Predictions of a model fitted to DFT for possibly hypothetical materials (not first-principles results)

Formula & Space group & Method & Estimated energy band gap [eV] \\
\hline
Rb$_2$NiAs$_2$ & Cmcm & ML-r²SCAN & 0.6 \\